These calculated values have been blurred a little, so none is exact.

Note on Ir3Si on amorphous HfSiO4 (remark: a learned potential made the glass): unrelaxed work of separation with approximate r2SCAN is 0.87 J/m².
The approximate HSE06 value of the binding energy (positive if they attract) (between neutral defects) for a N substitutional on O next to a H interstitial (N_{O}–H_{i}) in rutile tin(IV) oxide (P42/mnm) is 2.1 eV.
Approximate r2SCAN puts the migration barrier (in all three dimensions) for Sb diffusing interstitially in rhombohedral lanthanum aluminium oxide (R-3c, rhombohedral, triply positive) at about 1.71 eV.
For the segregation energy per defect of a Σ19(331) grain boundary in Cu with S for its roomy atom, in a 2-fold cell, approximate HSE06 (Ansatz, on a learned potential's structure, coarse mesh) yields -0.40 eV.
Result for Ru diffusing interstitially in cubic indium monophosphide (F-43m, zinc-blende, singly positive, unpaired electrons: 3) (remark: The search reached its limit of time before it had tried every likely hop, so a lower path is likelier than usual), approximate HSE06 level, migration barrier (in all three dimensions): about 0.40 eV.
System: B migration by the vacancy mechanism in La2O3 (P-3m1, hexagonal, on La's site, paired with a vacancy of La, charge -3); functional: approximate r2SCAN; upper bound on the migration barrier (in all three dimensions): 2.6 eV.
For Al on In's site next to W on In's site in bixbyite In2O3 (Ia-3), the binding energy (positive if they attract) (Fermi level at the conduction band's bottom) at the approximate HSE06 level of theory is 0.68 eV.
In approximate r2SCAN+rVV10 with HSE06 band edges, the electron barrier from the lower sheet into the upper associated with PtSTe/MoxW1−xS2 (x = 0.75) bilayer is 0.27 eV.
For reference, the approximate HSE06 with spin–orbit coupling electron barrier from the first layer into the second for the interface of In0.25Ga0.75As0.625P0.375 with AlxGa1−xAs (x = 0.1875), strained to GaAs (110) is about 0.04 eV.
For Σ9(221) Rh with S_i at GB site 1, we find the approximate r2SCAN (Ansatz, on a learned potential's structure, mesh ang: 32) segregation energy per defect to be -1.29 eV.
For the Mo vacancy next to a H interstitial (V_{Mo}–H_{i}) in 2H-moly disulfide, the approximate HSE06 binding energy (positive if they attract) (between neutral defects) is about 2.75 eV.
The approximate r2SCAN migration barrier (along [0 1 0]) for S diffusing interstitially in monoclinic gallium sesquioxide (C2/m, β-phase, doubly positive) is about 0.66 eV.
Going by approximate HSE06, the transition level above valence band (+1/0) for a F substitutional on O next to a F interstitial (F_{O}–F_{i}) in monoclinic indium gallium zinc oxide (P2/m, alloy in an ordered configuration) should be 0.0 eV.
When a Sr substitutional on Hf next to a W substitutional on Hf (SrHf–WHf) in monoclinic hafnium(IV) oxide (P21/c) is treated with approximate HSE06, the transition level above valence band (-2/-3) is 5.76 eV.
The predicted metastable transition level below conduction band (-3/-4) for interstitial O next to interstitial O in β-Ga2O3 (C2/m) (remark: O_i–O_i(-4) may not be converged), using approximate HSE06, is about 1.0 eV.
